Surrogate-model predictions

Within ML-r2SCAN+rVV10, Td-WTe₂(001) on top of orthorhombic iron diselenide (010) (remark: this method failed a lab check: work of separation) is found to have a work of separation per unit area of 0.33 J m-2.